Estimates for ideal, clean interfaces

Task: estimate the surrogate r²SCAN+rVV10 result for Pm-3m MgAu(111) on Pm-3m SrTiO3(110) (remark: this method failed a lab check: work of separation).
Answer: ideal work of separation 1.1 J/m2

Q: What does surrogate r²SCAN+rVV10 give for a film of In(110) on monoclinic ZrO2(110) (remark: this method failed a lab check: work of separation)?
A: The ideal work of separation is 0.7 J/m2.